Approximate values from a learned model for materials that may not exist:

crystal, symmetry, functional, result
Fr2Sb4O11, C2/m, ML-r2SCAN, ΘD 360 K
Ca2Ag2AsP, P-6m2, ML-r²SCAN+rVV10 and r²SCAN, longitudinal piezoelectric g constant maximised over direction 11 mV m/N
TbSc4Al8, "I4/mmm, tetragonal", ML-r2SCAN, elastic tensor component C12 43 GPa
Y3Co2Cu, "P-3m1, trigonal", ML-r2SCAN, lowest plasmon energy 12.5 eV
TaRu6Be, "P4/mmm, tetragonal", ML-r2SCAN, elastic tensor component C11 390 GPa
Cr3Co6Ag3S16, R-3m, ML-r2SCAN, ε2^inter(2 eV) 10.6
C13H14O6, "P-1, triclinic", ML-r²SCAN+rVV10 shifted to the HSE06 gap, νd 18.2
RhPd2Pt8, "C2/m, monoclinic", ML-r2SCAN, ε2^inter(3 eV) 11.5
potassium thioantimonate, "R3c, rhombohedral", ML-r²SCAN+rVV10 and r²SCAN, average ħω_LO 23.3 meV
Sc6Ir5Ag, Immm, ML-r2SCAN, 450 nm reflectance 32.2 %
AgY2F12, "P-1, triclinic", ML-r²SCAN+rVV10 and HSE06, maximum IR mode intensity 758 km/mol
Sc2AuInTe5, "Cmc21, orthorhombic", ML-r²SCAN with spin–orbit coupling, magnitude of the valence-band spin splitting 14.55 meV
ThRhSi3, "I4mm, tetragonal", ML-r2SCAN, 633 nm reflectance 54.1 %
Fr2LiF3, "C2/m, monoclinic", ML-r2SCAN, ionic permittivity 6.9
Al8RuS8, "Fm-3m, cubic", ML-r2SCAN, highest spin moment in any atom-centred sphere 0.49 μB
NiPt6Sb5, "Immm, orthorhombic", ML-r2SCAN, ε2^inter(3 eV) 11.8